compound  method  remark  valence band offset ΔEv (positive if lower in In₀.₁₈₇₅Al₀.₈₁₂₅As₀.₇₅Sb₀.₂₅) [eV]
GaSb/In₀.₁₈₇₅Al₀.₈₁₂₅As₀.₇₅Sb₀.₂₅ interface (substrate: CdSe(001))  ML-HSE06 + SOC  this method failed a lab check  0.67